Rough figures, taken from calculations and perturbed at random.

With exchange and correlation described by approximate DFT (r2SCAN), the E(Si site, 1st atomic layer of Si) − E(main interface site) for C substituting for Ge or Si at the Ge/Si(001) heterointerface (sheet concentration of 1.69×10¹⁴ atoms/cm²) is 0.22 eV.
Approximate hybrid DFT (HSE06) predicts the binding energy (neutral defects, isolated defects minus complex) for S on O's site next to interstitial K in alpha-quartz SiO2 (P3221) (remark: the host may rearrange around S_O–K_i(0)) to be about 0.5 eV.
The short answer is that the approximate hybrid DFT (HSE06) binding energy ((Si$_{Hf}$–Va$_{Hf}$)[0] from Si$_{Hf}$[0] + Va$_{Hf}$[0], isolated defects minus complex) for a defect pair of silicon substituting for hafnium and a vacant hafnium site in ferroelectric orthorhombic HfO$_{2}$ (remark: the host may rearrange around Si_Hf–v_Hf(0); v_Hf(0) can rearrange into a lower defect; the host may rearrange around v_Hf(0); v_Hf can rearrange into a lower defect) is about 1.66 eV.
The value we adopt for the approximate DFT (r2SCAN) dopant energy difference (Si$_{0.5}$Ge$_{0.5}$ interior minus Ge interior) of Se_Ge or Se_Si at the Si$_{0.5}$Ge$_{0.5}$/Ge(001) heterointerface (sheet concentration of 1.55×10¹⁴ atoms/cm²) (remark: the alloy is an ordered stand-in) is -0.29 eV.
Next is a defect pair of sulfur substituting for carbon and a carbon self-interstitial in 4H-SiC, where approximate hybrid DFT (HSE06) puts the binding energy ((S$_{C}$–C$_{i}$)[+1] from S$_{C}$[+2] + C$_{i}$[-1], isolated defects minus complex) at 2.00 eV.
The approximate hybrid DFT (HSE06) maximum saddle-point energy of jumps in which the solute moves for gallium-vacancy-assisted migration of gallium-site titanium in GaAs (q=-2) is 1.11 eV.
Q: What is the approximate r2SCAN with hybrid band edges valence band offset (barrier for holes) for amorphous Mg0.9P0.1O1.15 on GaN (remark: a learned potential made the glass)? A: 2.09 eV.
In the case of substitutional C on the As or P site at the In$_{0.5}$Ga$_{0.5}$As/InP(001) heterointerface (sheet concentration of 1.43×10¹⁴ atoms/cm²), the impurity segregation energy (interface minus bulk InP) from approximate DFT (r2SCAN) is about -0.20 eV.
This section concerns a defect pair of magnesium substituting for gallium and sulfur substituting for nitrogen in GaN, whose binding energy (neutral defects, isolated defects minus complex) in approximate hybrid DFT (HSE06) is about 3.87 eV.
For a vacancy of C next to interstitial H in 3C-SiC (F-43m), the metastable (+2/+1) level's depth below the conduction band minimum expected from approximate hybrid DFT (HSE06) is 1.69 eV.
With approximate r2SCAN+rVV10 with HSE06 band edges, the valence band offset ΔE$_{v}$ (positive if lower in the top layer) for the MgAl$_{2}$Se$_{4}$/WS$_{2}$ vdW heterojunction (remark: this method failed a lab check: barrier for holes) is -0.7 eV.
With exchange and correlation described by approximate DFT (r2SCAN), the free energy of solute segregation to grain boundaries for cadmium in tantalum at 550 K is -0.65 eV.
[approximate DFT (r2SCAN)] The migration barrier height along [0 0 1] for La migration by the interstitial mechanism in Si3N4 (P63/m, β-phase, charge +3) is 0.66 eV.
